ML estimates for known or invented materials:

Ca4AsSb2TaO12 [P2/m] by ML-r2SCAN meta-GGA -> estimated band gap 1.7 eV